Surrogate-model predictions

When an Au(110)/Yb(100) junction is calculated with estimated r2SCAN+rVV10, the work of separation is 3.18 J/m^2.

We ran estimated r2SCAN+rVV10 on a Ni$_3$S$_2$(10-11)/ilmenite-type CaSnO$_3$(01-12) junction (remark: this method failed a lab check: work of separation) and found that its work of separation is 1.13 J/m^2.

We ran estimated r2SCAN+rVV10 on a BiTi$_8$O$_7$(010)/Sn(110) junction and found that its work of separation is 1.25 J/m^2.

We ran estimated r2SCAN+rVV10 on a Nb$_5$B$_6$(010)/MgAu(111) junction and found that its work of separation is 3.01 J/m^2.

When the SnO$_2$(110)/Cd(0001) interface is calculated with estimated r2SCAN+rVV10 (remark: this method failed a lab check: a work of adhesion's change between two substrates), the work of separation is 1.1 J/m^2.

We ran estimated r2SCAN+rVV10 on an Er(10-10)/ZrAl$_3$(001) junction and found that its work of separation is 2.92 J/m^2.

When a Ti$_3$AlC(100)/SiSe$_2$(010) junction is calculated with estimated r2SCAN+rVV10 (remark: this method failed a lab check: work of separation), the work of separation is 2.15 J/m^2.

We ran estimated r2SCAN+rVV10 on a SrBiO$_3$(10-1)/LaYO$_3$(100) junction and found that its work of separation is 2.03 J/m^2.

When C2/m NbAs2(20-1) on P63/m Nb3S4(11-20) is calculated with estimated r2SCAN+rVV10, the work of separation is 1.03 J/m^2.

We ran estimated r2SCAN+rVV10 on P42/mnm Ti2N(110) on C2/m TaSb2(10-1) and found that its work of separation is 2.96 J/m^2.

When F-43m BAs(110) on R-3 MgPdF6(01-12) is calculated with estimated r2SCAN+rVV10, the work of separation is 1.71 J/m^2.

We ran estimated r2SCAN+rVV10 on a Zr$_5$Al$_3$C(0001)/Ag(100) junction and found that its work of separation is 2.55 J/m^2.

When an InTe(111)/Au(100) junction is calculated with estimated r2SCAN+rVV10, the work of separation is 1.69 J/m^2.

We ran estimated r2SCAN+rVV10 on R3c LiNbO3(11-20) on P-3m1 SnSe2(0001) and found that its work of separation is 0.23 J/m^2.

We ran estimated r2SCAN+rVV10 on Pm-3m HoMg(110) on Pnma NdRhO3(100) (remark: this method failed a lab check: work of separation) and found that its work of separation is 4.66 J/m^2.

When a TiC(100)/Ta$_2$AlC(0001) junction is calculated with estimated r2SCAN+rVV10, the work of separation is 4.42 J/m^2.

We ran estimated r2SCAN+rVV10 on a RbHoSe$_2$(10-14)/BeO(10-10) junction and found that its work of separation is 0.73 J/m^2.

When I41md NbAs(001) on P63mc AlN(10-10) is calculated with estimated r2SCAN+rVV10 (remark: this method failed a lab check: work of separation), the work of separation is 2.9 J/m^2.

We ran estimated r2SCAN+rVV10 on P6222 NbGe2(0001) on R-3 NiTiO3(0001) (remark: this method failed a lab check: work of separation) and found that its work of separation is 1.82 J/m^2.

When P-3m1 Ta2C(0001) on Pm-3m YAg(111) is calculated with estimated r2SCAN+rVV10, the work of separation is 3.37 J/m^2.

We ran estimated r2SCAN+rVV10 on Pm-3m RbAu(110) on P42/mnm GeO2(110) and found that its work of separation is 0.66 J/m^2.

When a CdTe(110)/Ag$_2$BaSnS$_4$(001) junction is calculated with estimated r2SCAN+rVV10, the work of separation is 0.34 J/m^2.

We ran estimated r2SCAN+rVV10 on a MnIr(101)/TiGe$_2$(111) junction and found that its work of separation is 2.98 J/m^2.

When P-3m1 TiSe2(0001) on Fm-3m LiI(111) is calculated with estimated r2SCAN+rVV10 (remark: this method failed a lab check: work of separation), the work of separation is 0.28 J/m^2.